Estimates, from a fitted model

Parameter used for CO14 — ML-estimated S-wave velocity: 1.7 km/s